Surrogate-model predictions for possibly hypothetical materials.

Compound, Theory, Remark, Threshold shift [V]
amorphous SiO₂/HfO₂ interface modified by an oxide layer of 75 at.% Li and 25 at.% Nb on a cation basis, ML-r2SCAN meta-GGA, a learned potential made the glass; this method failed a lab check; the HfO2 is largely crystalline, -0.805
"amorphous SiO2/HfO2 with an oxide layer of 50% Pm and 50% Ti, at 3.6×10¹⁴ cations/cm²", ML-r2SCAN meta-GGA, a learned potential made the glass; this method failed a lab check; the HfO2 is largely crystalline, -0.282
amorphous SiO₂/HfO₂ interface with 10.9×10¹⁴ indium atoms per cm² added as an oxide layer, ML-r2SCAN meta-GGA, a learned potential made the glass; this method failed a lab check; the HfO2 is largely crystalline, -0.168
amorphous SiO₂/HfO₂ interface modified by an oxide layer of 50 at.% Al and 50 at.% Tl on a cation basis, ML-r2SCAN meta-GGA, a learned potential made the glass; this method failed a lab check; the HfO2 is largely crystalline, -0.729
"amorphous SiO2/HfO2 with an oxide layer of 50% Sn and 50% Ti, at 10.9×10¹⁴ cations/cm²", ML-r2SCAN meta-GGA, a learned potential made the glass; this method failed a lab check; the HfO2 is largely crystalline, -0.115
amorphous SiO₂/HfO₂ interface modified by an oxide layer of 75 at.% Ag and 25 at.% Ta on a cation basis, ML-r2SCAN meta-GGA, a learned potential made the glass; this method failed a lab check; the HfO2 is largely crystalline, -0.857
"a-SiO₂/(Nd,Dy)Ox/a-HfO₂ (interlayer with Nd:Dy = 50:50 and 3.6×10¹⁴ cations cm⁻²)", ML-r2SCAN meta-GGA, a learned potential made the glass; this method failed a lab check; the HfO2 is largely crystalline, -0.494
amorphous SiO2/HfO2 with an oxide layer of 75% Na and 25% B, ML-r2SCAN meta-GGA, a learned potential made the glass; this method failed a lab check; the HfO2 is largely crystalline, -1.374